Surrogate-model predictions

At the surrogate DFT-HSE06 level, the In_Ga-Br_O associate in β-Ga2O3 shows a binding energy (positive if they attract) (Fermi level at the conduction band's bottom) of -0.14 eV.

At the ML-predicted DFT-HSE06 level, the W_Hf-K_Hf associate in monoclinic HfO2 shows a binding energy (positive if they attract) (K_Hf(-1) + W_Hf(+2) → K_Hf–W_Hf(+1)) of 0.83 eV.

At the estimated DFT-HSE06 level, Sb on Si's site next to interstitial N in 4H-SiC (space group P63mc) shows a binding energy (positive if they attract) (Sb_Si(+1) + N_i(-1) → Sb_Si–N_i(0)) of 0.49 eV.

At the ML-estimated DFT-HSE06 level, the Si_Sn-Ge_Sn associate in tetragonal rutile SnO2 shows a binding energy (positive if they attract) (Fermi level at the valence band's top) of 0.09 eV.

According to estimated DFT-HSE06, the N_i-Cr_i associate in cubic Sc2O3 has a binding energy (positive if they attract) (Cr_i(0) + N_i(-1) → Cr_i–N_i(-1)) of 1.53 eV.

According to ML-DFT-HSE06, Fe on Al's site next to a vacancy of Al in alpha-Al2O3 (space group R-3c) has a binding energy (positive if they attract) (Fe_Al(+1) + v_Al(+1) → Fe_Al–v_Al(+2)) of 0.4 eV.

At the ML-predicted DFT-HSE06 level, the Te_N-C_N associate in GaN shows a binding energy (positive if they attract) (between neutral defects) of 3.04 eV.

According to estimated DFT-HSE06, C on N's site next to Si on N's site in wurtzite AlN (space group P63mc) has a binding energy (positive if they attract) (C_N(0) + Si_N(+1) → C_N–Si_N(+1)) of 1.82 eV.

According to ML-estimated DFT-HSE06, the Ti_Zr-S_O associate in zircon-type ZrSiO4 has a binding energy (positive if they attract) (between neutral defects) of 0.47 eV.

At the estimated DFT-HSE06 level, the S_O-Be_Ge associate in rutile GeO2 shows a binding energy (positive if they attract) (between neutral defects) of 2.66 eV.

According to surrogate DFT-HSE06, the Li_i-Ga_Ge associate in zinc-blende SiGe (space group F-43m, #216) (ordered alloy) has a binding energy (positive if they attract) (Fermi level at mid-gap) of 0.47 eV.

According to ML-estimated DFT-HSE06, Lu on In's site next to a vacancy of In in InGaZnO4 (space group P2/m) (an ordered alloy) has a binding energy (positive if they attract) (Fermi level at mid-gap) of 0.19 eV.